Estimated by a model fitted to DFT

When ZrGe (010) on a LaRu2 (100) substrate is calculated with estimated r²SCAN+rVV10, the work of separation is 3 J/m².